# A fitted model's guesses for known or invented materials (not simulated directly)

Task: estimate the ML-r2SCAN result for SrSbPO6 (P312).
Answer: ⟨ħω_LO⟩ 63 meV